MgBi$_{2}$O$_{4}$ (P4$_{2}$/mbc), Bi self-interstitial, at the chemical potential limit most favorable to the defect | ML-r2SCAN with HSE06 band edges (remark: further charges may be stable) | E$_{form}$ (E$_{F}$ at midgap) 3.07 eV
MgCdSSe (R3m), substitutional C on the Se site, at the chemical potential limit most favorable to the defect | ML-r2SCAN+rVV10 with HSE06 band edges (remark: further charges may be stable) | E$_{form}$ (E$_{F}$ at midgap) 4.28 eV
CuAlSnSe$_{4}$ (I$\bar{4}$), substitutional Ga on the Sn site, at the chemical potential limit most favorable to the defect | ML-r2SCAN+rVV10 with HSE06 band edges (remark: further charges may be stable) | E$_{form}$ (E$_{F}$ at midgap) 0.16 eV
RhSbSe (P2$_{1}$3), substitutional Ga on the Se site, at the chemical potential limit most favorable to the defect | ML-r2SCAN with HSE06 band edges (remark: further charges may be stable) | E$_{form}$ (E$_{F}$ at midgap) 0.80 eV
SrO (strontia) (Fddd), O monovacancy, at the chemical potential limit most favorable to the defect | ML-r2SCAN+rVV10 with HSE06 band edges (remark: further charges may be stable) | E$_{form}$ (E$_{F}$ at midgap) -0.54 eV
CaCO$_{3}$ (calcium carbonate) (P$\bar{1}$), substitutional Pa on the Ca site, at the chemical potential limit most favorable to the defect | ML-r2SCAN with HSE06 band edges (remark: further charges may be stable) | E$_{form}$ (E$_{F}$ at midgap) 1.68 eV
NaPtAsS2 (Cmc21), interstitial Pt, in the growth that favours it most | ML-r2SCAN+rVV10 with HSE06 band edges (remark: further charges may be stable) | E$_{form}$ (E$_{F}$ at midgap) 1.93 eV
Ca$_{2}$Ti$_{3}$O$_{8}$ (C2/m), substitutional La on the Ca site, at the chemical potential limit most favorable to the defect | ML-r2SCAN with HSE06 band edges (remark: further charges may be stable) | E$_{form}$ (E$_{F}$ at midgap) -1.49 eV
Ca$_{4}$Sb$_{2}$O$_{9}$ (P2$_{1}$/c), Sb-on-Ca antisite, at the chemical potential limit most favorable to the defect | ML-r2SCAN with HSE06 band edges (remark: further charges may be stable) | E$_{form}$ (E$_{F}$ at midgap) -0.03 eV
Be$_{3}$TeSe$_{2}$ (Cc), substitutional H on the Te site, at the chemical potential limit most favorable to the defect | ML-r2SCAN+rVV10 with HSE06 band edges (remark: further charges may be stable) | E$_{form}$ (E$_{F}$ at midgap) 2.15 eV
SiO$_{2}$ (silicon dioxide) (Pbcn), substitutional N on the O site, at the chemical potential limit most favorable to the defect | ML-r2SCAN with HSE06 band edges (remark: further charges may be stable) | E$_{form}$ (E$_{F}$ at midgap) 1.85 eV
Cu2In2TeS3 (C2), interstitial H | an ML model of the study of a defect (r2SCAN, against HSE06's band edges) (remark: further charges may be stable) | ΔH$_{f}$ of the defect at E$_{F}$ = E$_{VBM}$ + E$_{g}$/2 in its most favorable growth limit 1.36 eV
CuHg$_{2}$InS$_{4}$ (Pmn2$_{1}$), substitutional Ni on the In site, at the chemical potential limit most favorable to the defect | ML-r2SCAN with HSE06 band edges (remark: further charges may be stable) | E$_{form}$ (E$_{F}$ at midgap) 0.82 eV
Mg5Zn5Se8S2 (Imm2), Zn vacancy, in the growth that favours it most | ML-r2SCAN+rVV10 with HSE06 band edges (remark: further charges may be stable) | E$_{form}$ (E$_{F}$ at midgap) 1.50 eV
CdS (cadmium sulphide) (P6$_{3}$mc), substitutional Ce on the Cd site, at the chemical potential limit most favorable to the defect | ML-r2SCAN+rVV10 with HSE06 band edges (remark: further charges may be stable) | E$_{form}$ (E$_{F}$ at midgap) 0.69 eV
MgTe$_{6}$O$_{13}$ (R$\bar{3}$), substitutional As on the Te site, at the chemical potential limit most favorable to the defect | ML-r2SCAN with HSE06 band edges (remark: further charges may be stable) | E$_{form}$ (E$_{F}$ at midgap) 0.59 eV
LuVO4 (Cmcm), O vacancy, in the growth that favours it most | ML-r2SCAN with HSE06 band edges (remark: further charges may be stable) | E$_{form}$ (E$_{F}$ at midgap) 1.60 eV
As$_{2}$Se$_{3}$ (arsenic selenide) (C2/m), substitutional Sn on the As site, at the chemical potential limit most favorable to the defect | ML-r2SCAN+rVV10 with HSE06 band edges (remark: further charges may be stable) | E$_{form}$ (E$_{F}$ at midgap) 0.41 eV
BaZr(PO$_{4}$)$_{2}$ (C2/m), substitutional Cl on the O site, at the chemical potential limit most favorable to the defect | ML-r2SCAN with HSE06 band edges (remark: further charges may be stable) | E$_{form}$ (E$_{F}$ at midgap) 0.74 eV
MgAlSN (P2$_{1}$), Cu at an interstitial site | an ML model of the study of a defect (r2SCAN, against HSE06's band edges) (remark: further charges may be stable) | ΔH$_{f}$ of the defect at E$_{F}$ = E$_{VBM}$ + E$_{g}$/2 in its most favorable growth limit 2.39 eV
Ge3Si13 (P1), C on Ge's site, in the growth that favours it most | ML-r2SCAN with HSE06 band edges (remark: further charges may be stable) | E$_{form}$ (E$_{F}$ at midgap) 2.12 eV
BaCa$_{2}$Sn$_{2}$O$_{7}$ (Cmc2$_{1}$), Sn-on-Ca antisite, at the chemical potential limit most favorable to the defect | ML-r2SCAN with HSE06 band edges (remark: further charges may be stable) | E$_{form}$ (E$_{F}$ at midgap) -0.60 eV
Mg$_{2}$SeS (P3m1), H at an interstitial site, at the chemical potential limit most favorable to the defect | ML-r2SCAN with HSE06 band edges (remark: further charges may be stable) | E$_{form}$ (E$_{F}$ at midgap) 1.91 eV
KCaBe$_{2}$(BO$_{3}$)$_{2}$F (P$\bar{3}$1c), Ca monovacancy, at the chemical potential limit most favorable to the defect | ML-r2SCAN with HSE06 band edges (remark: further charges may be stable) | E$_{form}$ (E$_{F}$ at midgap) 0.60 eV